Output of a DFT surrogate for possibly hypothetical materials (not first-principles results)

Crystal  Symmetry  Functional  Ratio of bulk to shear moduli (K/G)
BaZrTiBi4O11  Cm  ML-r2SCAN meta-GGA  1.72
Sr₅Ti₆Al₁₀Ag₉  No. 1  ML-r2SCAN meta-GGA  1.98
LiSc₂Au  No. 216  ML-r2SCAN meta-GGA  2.11
Na₂Hf₆Mn₃Ag₄S₁₈  No. 47  ML-r2SCAN meta-GGA  2.34